Estimates, from a fitted model

# ML-estimated heat conductivity [W/mK]; ML-estimated volume per atom [Å³]; ML-estimated Debye temperature Θ_D [kelvin]
Cs2Eu2B4Se9 is 1.21 27.9 155
HgAgAsS4 is 0.55 22.5 177
TmP is 9.8 21.8 345
TlHfF5 is 0.89 15.47 207
YCsF4 is 1.89 18.49 259
Al2Cs3H9 is 1.86 20.5 195
In0.6B0.4N is 13.4 11.63 488
MoSrK4O6 is 1.36 17.85 297
MgHgSe2 is 1.10 27.0 179
CrSe3 is 2.48 21.0 228
BeAl1.96Cr0.04O4 is 25.2 8.22 1032
CrTeO6 is 5.3 13.86 331
bromine pentoxide is 2.19 15.94 222
Sc0.38Yb1.62Si2O7 (C2/m) is 3.99 12.34 512
GaO is 20.1 14.67 375
Lu3Co5O12 (Ia-3d) is 6.7 10.54 488
Ca1.008Ni0.492Mg0.492Fe0.005Mn0.003C2O6 is 4.14 10.58 560
Zr2Ca3S7 is 1.73 22.9 340
BaSb2O4 (C2/m) is 1.78 19.73 215
Cu0.99Ag0.01Nb4S8 is 2.39 18.21 334
MnK3S3 is 1.47 28.2 228
BiMgAg is 12.7 24.0 176
Ca0.99Al0.01O is 20.3 13.81 649
Pr2Ge2O7 is 2.16 13.55 423
Al4Si3 is 8.2 19.13 502
Cd3Zr2BaSb2S11 is 0.64 23.8 240
Bi5Al4Sr5 (P4nc) is 1.38 31.8 185
Ga2HgSiS6 (R3) is 0.92 21.9 262
In0.7Sn0.3Te is 0.63 31.5 166
Pb5HfBa3 is 2.48 34.3 141
YTc0.236B5.664 is 27.1 9.79 767
Zr2GeC is 25.8 16.06 471